Estimates for ideal, clean interfaces

estimated r2SCAN+rVV10 gives PdF4(100) covered by tetragonal MoO2(101) (remark: this method failed a lab check: work of separation) a work of separation of 3.52 J/m².

estimated r2SCAN+rVV10 gives NbAu2(10-10) covered by TiSb2(112) a work of separation of 3.42 J/m².

estimated r2SCAN+rVV10 predicts that Fm-3m LaH2(111) on P63/mmc AuSn(10-11) has a work of separation of 1.83 J/m².

estimated r2SCAN+rVV10 predicts that YMg(110) covered by Nb2C(201) has a work of separation of 3.18 J/m².